Estimates for ideal, clean interfaces

At the ML-predicted r²SCAN+rVV10 level, Cmcm BaPd(010) on P6/mmm La10Si8O3(10-10) shows a work of separation per unit area of 1.05 J/m^2.